ML-r2SCAN+rVV10 predicts that the scandium(0001)/wurtzite-type zinc oxide (10−10) interface (remark: this method failed a lab check) has a work of interfacial separation per unit area of 3.16 J/m2.
ML-r2SCAN+rVV10 gives the AgMg(110)/X1 oxyorthosilicate-type lanthanum oxyorthosilicate (100) interface (remark: this method failed a lab check) a work of interfacial separation per unit area of 0.99 J/m2.
ML-r2SCAN+rVV10 gives the gold(111)/CrB-type tantalum monoboride (101) interface (remark: this method failed a lab check) a work of interfacial separation per unit area of 2.96 J/m2.
ML-r2SCAN+rVV10 gives Na(110) on RuB2(210) (ruthenium diboride structure) (remark: this method failed a lab check) a work of interfacial separation per unit area of 1.75 J/m2.
ML-r2SCAN+rVV10 predicts that Tl(0001) on Mo-ended MoB2(0001) (rhombohedral MoB2 structure) (remark: this method failed a lab check) has a work of interfacial separation per unit area of 2.32 J/m2.
ML-r2SCAN+rVV10 gives the cobalt(0001)/silicon nitride (0001) (α-silicon nitride type) interface (remark: this method failed a lab check) a work of interfacial separation per unit area of 2.45 J/m2.
ML-r2SCAN+rVV10 predicts that the copper(001)/Ti-terminated Mn5Si3-type pentatitanium trisilicide (10−11) interface (remark: this method failed a lab check) has a work of interfacial separation per unit area of 3.40 J/m2.
ML-r2SCAN+rVV10 gives W(110) on MoSi2(110) (molybdenum disilicide structure) (remark: this method failed a lab check) a work of interfacial separation per unit area of 5.12 J/m2.
ML-r2SCAN+rVV10 gives the bismuth(0001)/zirconia(111) (baddeleyite type) interface (remark: this method failed a lab check) a work of interfacial separation per unit area of 0.35 J/m2.
ML-r2SCAN+rVV10 gives the platinum(111)/Ta-terminated tantalum nitride (10−11) (tungsten carbide type) interface (remark: this method failed a lab check) a work of interfacial separation per unit area of 5.44 J/m2.
ML-r2SCAN+rVV10 gives CoAl(110) on ZrN(001) (rock salt structure) (remark: this method failed a lab check) a work of interfacial separation per unit area of 2.66 J/m2.
ML-r2SCAN+rVV10 predicts that the rhodium(001)/orthorhombic perovskite-type strontium stannate (001) interface (remark: this method failed a lab check) has a work of interfacial separation per unit area of 2.15 J/m2.
ML-r2SCAN+rVV10 predicts that the silver(001)/B-terminated CuAl2-type dimolybdenum boride (001) interface (remark: this method failed a lab check) has a work of interfacial separation per unit area of 2.44 J/m2.
ML-r2SCAN+rVV10 gives the aluminum(111)/Y-terminated aluminium diboride-type yttrium diboride (0001) interface (remark: this method failed a lab check) a work of interfacial separation per unit area of 2.42 J/m2.
ML-r2SCAN+rVV10 predicts that Co(0001) on GaN(10−10) (wurtzite structure) (remark: this method failed a lab check) has a work of interfacial separation per unit area of 2.28 J/m2.
ML-r2SCAN+rVV10 gives the CuPd(110)/aluminium diboride-type magnesium diboride (10−11) interface (remark: this method failed a lab check) a work of interfacial separation per unit area of 3.25 J/m2.
ML-r2SCAN+rVV10 predicts that V(110) on N-ended Ta2N(11−21) (ε-Fe2N structure) (remark: this method failed a lab check) has a work of interfacial separation per unit area of 4.61 J/m2.
ML-r2SCAN+rVV10 gives the lithium(110)/Sr-terminated orthorhombic perovskite-type strontium hafnate (010) interface (remark: this method failed a lab check) a work of interfacial separation per unit area of 0.92 J/m2.
ML-r2SCAN+rVV10 gives Hf(0001) on LiF(110) (rock salt structure) (remark: this method failed a lab check) a work of interfacial separation per unit area of 0.84 J/m2.
ML-r2SCAN+rVV10 predicts that the iridium(111)/paratellurite-type tellurium dioxide (100) interface (remark: this method failed a lab check) has a work of interfacial separation per unit area of 0.90 J/m2.
ML-r2SCAN+rVV10 gives the Cu3Au(111)/germanium dioxide (0001) (quartz type) interface (remark: this method failed a lab check) a work of interfacial separation per unit area of 0.40 J/m2.
ML-r2SCAN+rVV10 gives Pt(111) on SiO2(0001) (quartz structure) (remark: this method failed a lab check) a work of interfacial separation per unit area of 0.38 J/m2.
ML-r2SCAN+rVV10 gives the cobalt(0001)/B-type pentoxide-type tantalum pentoxide (110) interface (remark: this method failed a lab check) a work of interfacial separation per unit area of 1.30 J/m2.